{"formula": "tetragonal AlAu2MgY", "sg": "I-4m2, No. 119", "xc": "ML-DFT-r2SCAN", "reflectance (dip in reflectance) [%]": 42.3}
{"formula": "tetragonal Al10Fe3Pd3Y3", "sg": "P4mm, No. 99", "xc": "ML-DFT-r2SCAN", "reflectance (dip in reflectance) [%]": 46.3}
{"formula": "tetragonal AlFeGaZn", "sg": "I-4m2, No. 119", "xc": "ML-DFT-r2SCAN", "reflectance (dip in reflectance) [%]": 51.7}
{"formula": "Mg4Co3", "sg": "I-43m", "xc": "ML-DFT-r2SCAN", "reflectance (dip in reflectance) [%]": 55.6}
{"formula": "Y2Pd3PtGe2", "sg": "P3m1", "xc": "ML-DFT-r2SCAN", "reflectance (dip in reflectance) [%]": 31.7}
{"formula": "cubic Nb2Th3W7Zn60Zr", "sg": "Fd-3m, No. 227", "xc": "ML-DFT-r2SCAN", "reflectance (dip in reflectance) [%]": 55.4}
{"formula": "rhombohedral Hf6MgRu4Zn", "sg": "R-3m, No. 166", "xc": "ML-DFT-r2SCAN", "reflectance (dip in reflectance) [%]": 46.6}
{"formula": "orthorhombic MnPd12Ru3Sc6Zr2", "sg": "Pmma, No. 51", "xc": "ML-DFT-r2SCAN", "reflectance (dip in reflectance) [%]": 48.2}
{"formula": "orthorhombic Ba5Cu6Ni6Si4", "sg": "Imm2, No. 44", "xc": "ML-DFT-r2SCAN", "reflectance (dip in reflectance) [%]": 41.4}
{"formula": "orthorhombic Au4MnPd4Sn7Sr4", "sg": "Imma, No. 74", "xc": "ML-DFT-r2SCAN", "reflectance (dip in reflectance) [%]": 41.8}
{"formula": "Ba2Mg4Ag2PtAu21", "sg": "P3m1", "xc": "ML-DFT-r2SCAN", "reflectance (dip in reflectance) [%]": 48.8}
{"formula": "ZrMg4ZnGa2", "sg": "R-3m", "xc": "ML-DFT-r2SCAN", "reflectance (dip in reflectance) [%]": 56.4}
{"formula": "orthorhombic Ga4NiZr", "sg": "Pbam, No. 55", "xc": "ML-DFT-r2SCAN", "reflectance (dip in reflectance) [%]": 51.8}
{"formula": "ZrV4Ru5", "sg": "P21/c", "xc": "ML-DFT-r2SCAN", "reflectance (dip in reflectance) [%]": 58.8}
{"formula": "monoclinic Au10MnMoPdZn7", "sg": "P21/c, No. 14", "xc": "ML-DFT-r2SCAN", "reflectance (dip in reflectance) [%]": 59.2}
{"formula": "tetragonal LaNi4ScSi4Zr", "sg": "P4mm, No. 99", "xc": "ML-DFT-r2SCAN", "reflectance (dip in reflectance) [%]": 42.4}
{"formula": "orthorhombic Rh3Si4Zr2", "sg": "Cmce, No. 64", "xc": "ML-DFT-r2SCAN", "reflectance (dip in reflectance) [%]": 43.8}
{"formula": "tetragonal CaMn2Zn2", "sg": "I4/mmm, No. 139", "xc": "ML-DFT-r2SCAN", "reflectance (dip in reflectance) [%]": 46.8}
{"formula": "monoclinic Ni4Si4Y3", "sg": "P21, No. 4", "xc": "ML-DFT-r2SCAN", "reflectance (dip in reflectance) [%]": 38.8}
{"formula": "tetragonal C3Ca12Cr8Ga8N6", "sg": "I41/amd, No. 141", "xc": "ML-DFT-r2SCAN", "reflectance (dip in reflectance) [%]": 40.6}
{"formula": "Ca2NiRh3", "sg": "R-3m", "xc": "ML-DFT-r2SCAN", "reflectance (dip in reflectance) [%]": 56.7}
{"formula": "Ba5Ta2Pd2Pt16", "sg": "C2/m", "xc": "ML-DFT-r2SCAN", "reflectance (dip in reflectance) [%]": 51.1}
{"formula": "cubic CuGaInRh", "sg": "F-43m, No. 216", "xc": "ML-DFT-r2SCAN", "reflectance (dip in reflectance) [%]": 35.8}
{"formula": "orthorhombic BaPd3Si5", "sg": "Amm2, No. 38", "xc": "ML-DFT-r2SCAN", "reflectance (dip in reflectance) [%]": 45.9}